# Machine-learning estimates for materials that may not exist

We ran ML-r2SCAN meta-GGA on the (112) surface plane of Co4Ir3Al (I-4m2) and found that its electron work function is 4.8 eV.